Machine-learning estimates, not calculations

With estimated HSE06 hybrid DFT, we obtain for a vanadium dopant on a Si site complexed with a Ni interstitial defect in 4H-silicon carbide (remark: shallow levels aren't counted) a (+1/0) defect level above the top of the valence band of 1.22 eV.